Estimates for ideal, clean interfaces

a Ni₃Ge(111) [Pm3̄m]/MgBe₂N₂(0001) [P3̄m1] junction was studied in ML-predicted r²SCAN+rVV10 (remark: this method failed a lab check: work of separation), where its ideal work of separation equals 1.3 J m⁻².
R-3m LaCuO2(01-12) on I-4 ZnGa2Te4(100) was studied in ML-predicted r²SCAN+rVV10, where its ideal work of separation equals 0.3 J m⁻².
Within ML-predicted r²SCAN+rVV10, a calcium sulfate (010) [Cmcm]/NaMgAs(001) [P4/nmm] junction is found to have an ideal work of separation of 0.3 J m⁻².
Within ML-predicted r²SCAN+rVV10, a dimolybdenum boride (101) [I4/mcm]/Ba₃As₂O₈(011̄5) [R3̄m] junction (remark: this method failed a lab check: work of separation) is found to have an ideal work of separation of 1.4 J m⁻².